These calculated values have been blurred a little, so none is exact

Within approximate r²SCAN, diffusion of interstitial Ru in wurtzite GaN in P6_3mc, no. 186 (q = +2) (remark: At the highest saddle the closed shell isn't the lowest electronic state; If the spin changes on the way, to 2 unpaired electrons, the barrier in r2SCAN could be as low as 2.25 eV; If the spin changes on the way, to 2 unpaired electrons, the barrier in HSE06 could be as low as 2.46 eV) is found to have an energy barrier for migration within the (0 0 1) plane of 2.68 eV.
Within approximate r²SCAN, Al migration by the vacancy mechanism in GaSb in F-43m (zinc-blende, on Ga's site, paired with a vacancy of Ga, charge -3) is found to have a 3D migration barrier of 1.53 eV.
Within approximate HSE06, diffusion of interstitial In in hexagonal La2O3 in P-3m1, no. 164 (q = +1) is found to have an energy barrier for migration within the (0 0 1) plane of 0.61 eV.
Within approximate r²SCAN, diffusion of interstitial Mo in zinc blende ZnS in F-43m, no. 216 (q = 0) (remark: At the highest saddle the closed shell isn't the lowest electronic state; If the spin changes on the way, to 4 unpaired electrons, the barrier in r2SCAN could be as low as 0.73 eV; If the spin changes on the way, to 4 unpaired electrons, the barrier in HSE06 could be as low as 0.77 eV; If the spin changes on the way, to 2 unpaired electrons, the barrier in r2SCAN in the smaller cell could be as low as 1.20 eV) is found to have a 3D migration barrier of 1.74 eV.
Within approximate r²SCAN, W migration by the interstitial mechanism in In2O3 in Ia-3 (bixbyite, charge +4) (remark: In r2SCAN a form with the displaced host atom further from the guest, or the host further rearranged, lies up to 1.2 eV below the lowest compact form; If the spin changes on the way, to 2 unpaired electrons, the barrier in r2SCAN could be as low as 1.58 eV; If the spin changes on the way, to 2 unpaired electrons, the barrier in HSE06 could be as low as 1.50 eV) is found to have a 3D migration barrier of 2.14 eV.
Within approximate r²SCAN, diffusion of interstitial As in bulk 2H-WS2 in P6_3/mmc, no. 194 (q = -1) (remark: In r2SCAN a form with the displaced host atom further from the guest, or the host further rearranged, lies up to 0.3 eV below the lowest compact form) is found to have an energy barrier for migration within the (0 0 1) plane of 0.91 eV.
Diffusion of interstitial H in bcc Nb in Im-3m, no. 229 was studied in approximate r²SCAN, where its 3D migration barrier equals 0.06 eV.
Within approximate r²SCAN, diffusion of interstitial Mo in garnet Al5Y3O12 in Ia-3d, no. 230 (q = +3, unpaired electrons: 3) is found to have a 3D migration barrier of 1.73 eV.